MnSiO3 (manganese(II) metasilicate) in R-3, interchange of one Mn atom and one Si atom, charge: 0 / ML-r2SCAN / antisite pair formation energy (nearby sites): 2.29 eV
WSn4 in Cm, Sn and W on each other's sites, charge: 0 / ML-r2SCAN / antisite pair formation energy (nearby sites): 2.13 eV
RbCuSe4 in P2_12_12_1, interchange of one Se atom and one Cu atom, charge: 0 / ML-r2SCAN+rVV10 / antisite pair formation energy (nearby sites): 1.83 eV
LiInTe2 in I-42d, Li and In on each other's sites, charge: 0 / ML-r2SCAN+rVV10 / antisite pair formation energy (nearby sites): 0.97 eV
Sr23ScSn4O32 in Cmmm, interchange of one Sc atom and one Sr atom, charge: 0 / ML-r2SCAN / antisite pair formation energy (nearby sites): 0.25 eV
V3IrC in Cmcm, Ir and V on each other's sites, charge: 0 / ML-r2SCAN / antisite pair formation energy (nearby sites): 2.02 eV
Ra2ErO3Cl in P4/nmm, interchange of one Cl atom and one Er atom, charge: 0 / ML-r2SCAN / antisite pair formation energy (nearby sites): 6.80 eV
HfScTl2VO7 in C2/m, Sc and V on each other's sites, charge: 0 / ML-r2SCAN / antisite pair formation energy (nearby sites): 1.87 eV